Estimated by a model fitted to DFT

{"compound": "4H-SiC", "system": "F at a C site next to a N atom occupying a Si site", "method": "estimated HSE06", "pair binding energy (F_C(+2) + N_Si(+1) → F_C–N_Si(+3)) [eV]": 1.44}
{"compound": "α-Al2O3", "system": "H_i defect paired with Li substituting for Al at nearest-neighbour distance", "method": "surrogate HSE06", "remark": "shallow levels aren't counted", "energy of the +1/0 transition above the valence band top [eV]": 0.92}
{"compound": "o-HfO2", "space_group": "Pca21", "system": "complex of substitutional Ca on the Hf sublattice and a Na atom occupying a Hf site", "method": "ML-estimated HSE06", "remark": "shallow levels aren't counted", "ε(0/-1) referenced to the valence band edge [eV]": 0.99}
{"compound": "monoclinic ZrO2", "system": "Ag on Zr's site next to W on Zr's site", "method": "ML-predicted HSE06", "remark": "shallow levels aren't counted", "-1/-2 thermodynamic level below the CBM [eV]": 1.61}